Provenance: each value below was estimated by a machine-learned model emulating the named method, and none was calculated or measured. Some random noise has been added.

The relaxed separation work (lower of the values for leaving the impurity on the film or on the substrate) obtained with ML-predicted r2SCAN+rVV10 for Pd(001) bonded to NaTaO3(120) (orthorhombic perovskite structure) with O at a coverage of 1/2 ML in between (remark: this method failed a lab check: a work of adhesion's change between two substrates) is 1.1 J/m2.
With the ML-predicted r2SCAN functional, the interface segregation energy (lowest-energy interface site minus semiconductor bulk site) for the Ti5Si3 (Mn5Si3 type)/SiGe(001) heterointerface hosting the Cr interstitial (remark: an idealized interface) works out to about -3.47 eV.
The segregation energy per atom (most stable interface position minus a position inside the semiconductor) for interstitial Fe in the interfacial region of YGe/Si(111) (remark: an idealized interface), according to ML-predicted r2SCAN, is about -1.6 eV.
The short answer is that the ML-predicted r2SCAN interfacial segregation energy for amorphous Mg0.8Al0.2O1.1 on Si(001) with Se occupying one Si site at the interface (remark: an idealized interface; a learned potential made the glass) is -0.9 eV.
The predicted defect-pair binding energy (all species neutral, positive for attraction) for a pair of adjacent defects in Ge (Fd-3m) comprising substitutional Se and an interstitial Zr atom, using ML-predicted HSE06, is 1.4 eV.
The table lists the ML-predicted r2SCAN relaxed separation work (lower of the values for leaving the impurity on the film or on the substrate) for an overlayer of Au(001) on lithium niobate-type LiTaO3(10-10) with Cr at 0.41 monolayer coverage at the buried interface (remark: not checked against measurements) as 0.5 J/m².
For the work of separation after relaxation of the interface between Co(0001) and tetragonal zirconia-type ZrO2(101) containing O at a coverage of 0.22 ML (remark: not checked against measurements), ML-predicted r2SCAN yields 1.1 J/m².
ML-predicted HSE06 pair binding energy (energy of the isolated neutral defects minus that of the neutral pair) for the H interstitial and the Si_Ge substitutional defect in adjacent positions in the germanium lattice: 0.5 eV.
Q: What is the ML-predicted r2SCAN segregation energy (negative when the best interface site is more stable than a site inside the semiconductor) for the Pt interstitial at an interface site in the Er3Si5 (AlB2 type with ordered vacancies)/Si(110) stack (remark: an idealized interface)? A: -3.4 eV.
